# Machine-learning estimates for materials that may not exist (not calculations)

Task: estimate the ML-r2SCAN result for Lu₃Si₅ on top of H-terminated diamond(100).
Answer: interface energy per unit area 1.55 J/m2

Q: What does ML-r2SCAN give for Lu₃Si₅ on top of GaN(0001̄)?
A: The interface energy per unit area is 0.00 J/m2.

Q: What does ML-r2SCAN give for RhPb2 on ZnO(000-1)?
A: The interface energy per unit area is 0.98 J/m2.

Task: estimate the ML-r2SCAN result for ZrNi₃ on top of 3C-SiC(100).
Answer: interface energy per unit area 1.44 J/m2